CsZnBi (space group P213) was studied in ML-r²SCAN, where its bulk modulus equals 18.7 GPa. Within ML-r²SCAN+rVV10, amorphous Sn₁₆.₈In₉.₁Nb₇.₇O₆₆.₄ (remark: a learned potential made the glass) is found to have a density of 6.21 g/cm³. Within ML-r²SCAN+rVV10, a neutral N vacancy (VN) in Ca₅MnN₅ (space group C2/m, #12) (N-rich) is found to have a formation energy of 1.05 eV. Within ML-RPBE, the Sc₃Ni₂ (1 2 1) surface (space group P4/m, #83) is found to have an adsorption energy of H by RPBE of -0.82 eV. Within ML-r²SCAN, Zn₅Cr₅Ge₁₀Te₁₆S₂₄ (space group P1, #1) is found to have a bulk modulus of 24.4 GPa. Within ML-r²SCAN, SrLa7MnCo7Si7Pt (space group R3m) is found to have a phonon-limited resistivity at 300 K of 94 μΩ cm. Within ML-HSE06+SOC, the junction between GaAs₀.₆₈₇₅P₀.₃₁₂₅ and Al₀.₆₂₅Ga₀.₃₇₅As, coherently strained to (001)-oriented GaAs (remark: this method failed a lab check) is found to have a hole barrier from the first layer into the second of 0.27 eV. Within ML-r²SCAN, Se solute in Ir at 900 K is found to have a free energy of segregation to grain boundaries of -1.34 eV. Within ML-r²SCAN+rVV10, amorphous Zr₂₂.₇Ta₈Hf₁.₃O₆₈ (remark: a learned potential made the glass) is found to have a density of 6.41 g/cm³. GdScCCl₂ (space group P3m1, #156) was studied in ML-r²SCAN+rVV10, where its bulk modulus equals 41.6 GPa. Within ML-r²SCAN+rVV10 with HSE06 band edges, the iridium (100)/monolayer hafnium diselenide junction (remark: this method failed a lab check) is found to have an electron barrier of 0.46 eV. Within ML-r²SCAN, the (10-2) surface of SnAsN (space group P21/c) is found to have a surface energy of 0.19 J/m². Within ML-r²SCAN and r²SCAN+rVV10, Sr₄ZnIr₂O₈ (space group Cmmm, #65) is found to have an electronic permittivity of 5.38. the V₃InN (1 1 1) surface (space group Pm3̄m, #221) was studied in ML-RPBE, where its adsorption energy of H by RPBE equals -0.81 eV. K₂Sr₅Cd₃Bi₂S₁₂ (space group P4̄, #81) was studied in ML-r²SCAN+rVV10, where its shear modulus equals 24.6 GPa. Within an ML model of a dielectric-dependent hybrid+SOC, the junction between yttrium scandate and bismuth scandate, coherently strained to (001)-oriented BaSnO₃ (remark: this method failed a lab check) is found to have a hole barrier from the first layer into the second of -0.64 eV. Within ML-r²SCAN+U+rVV10, Cs₂MnVCd₆Br₁₈ (space group P1, #1) is found to have a predicted band gap of 1.14 eV. Within ML-r²SCAN+rVV10 with HSE06 band edges, Sr vacancy in Sr2CaTe3 (space group P-3m1) (in the growth that favours it most) (remark: further charges may be stable) is found to have a formation energy with Fermi level in mid gap of 0.89 eV. the interface between a-SiO₁.₇₁N₀.₁₉ and SiGe was studied in ML-r²SCAN with hybrid band edges (remark: a learned potential made the glass; this method failed a lab check), where its electron barrier equals 3.45 eV. Within ML-r²SCAN, a-HfO₂ with a crystalline RuW metal gate (remark: a learned potential made the glass; this method failed a lab check) is found to have an effective work function of 4.22 eV. Within ML-r²SCAN+rVV10 with HSE06 band edges, P63mc AlN(11-20) on Pnma GeSe(100) is found to have a valence offset (film less substrate) of -2.01 eV. A neutral Fe vacancy (VFe) in Fe₂₀Al₃N₆ (space group Fm3̄m, #225) (Fe-rich) was studied in ML-r²SCAN, where its formation energy equals 0.43 eV. Cr₂CoC (space group Pnma, #62) was studied in ML-r²SCAN, where its shear modulus equals 113 GPa. Within ML-r²SCAN+rVV10, two-layer NaVBr₆ (remark: this method failed a lab check) is found to have a work of separation of 0.245 J/m².